ML-DFT-r2SCAN predicts that the ZrCa/a-HfO2 interface (remark: a learned potential made the glass; this method failed a lab check) has an effective work function of 3.26 eV.
ML-DFT-r2SCAN predicts that the NiTa/a-ZrO2 interface (remark: a learned potential made the glass; this method failed a lab check) has an effective work function of 4.01 eV.
ML-DFT-r2SCAN predicts that the Zr3Tc/a-ZrO2 interface (remark: a learned potential made the glass; this method failed a lab check) has an effective work function of 3.71 eV.
ML-DFT-r2SCAN predicts that the crystalline Ta3TiN4/a-ZrO2 interface (remark: a learned potential made the glass; this method failed a lab check) has an effective work function of 3.97 eV.
ML-DFT-r2SCAN gives Ru3V on amorphous ZrO2 (remark: a learned potential made the glass; this method failed a lab check) an effective work function of 4.32 eV.
ML-DFT-r2SCAN predicts that the MoW/a-HfSiO4 interface, interfacial oxygen 2 nm⁻² (remark: a learned potential made the glass; this method failed a lab check) has an effective work function of 4.34 eV.
ML-DFT-r2SCAN predicts that the Lu3Ga/a-SiO2 interface (remark: a learned potential made the glass; this method failed a lab check) has an effective work function of 3.37 eV.
ML-DFT-r2SCAN predicts that the TiMg/a-ZrO2 interface (remark: a learned potential made the glass; this method failed a lab check) has an effective work function of 3.60 eV.
ML-DFT-r2SCAN gives the crystalline Mo/a-ZrO2 interface, interfacial oxygen 2 nm⁻² (remark: a learned potential made the glass; this method failed a lab check) an effective work function of 4.06 eV.
ML-DFT-r2SCAN predicts that the Re3Bi/a-HfSiO4 interface (remark: a learned potential made the glass; this method failed a lab check) has an effective work function of 4.49 eV.
ML-DFT-r2SCAN predicts that the V3Y/a-Al2O3 interface (remark: a learned potential made the glass; this method failed a lab check) has an effective work function of 3.39 eV.
ML-DFT-r2SCAN predicts that the HfSb/a-Al2O3 interface (remark: a learned potential made the glass; this method failed a lab check) has an effective work function of 4.03 eV.
ML-DFT-r2SCAN predicts that the La3Zr/a-HfO2 interface (remark: a learned potential made the glass; this method failed a lab check) has an effective work function of 3.30 eV.
ML-DFT-r2SCAN gives crystalline Sb3TiC4 on amorphous HfO2 (remark: a learned potential made the glass; this method failed a lab check) an effective work function of 4.27 eV.
ML-DFT-r2SCAN predicts that the Pt3Re/a-ZrO2 interface (remark: a learned potential made the glass; this method failed a lab check) has an effective work function of 4.83 eV.
ML-DFT-r2SCAN gives the AuSi3/a-HfO2 interface (remark: a learned potential made the glass; this method failed a lab check) an effective work function of 3.76 eV.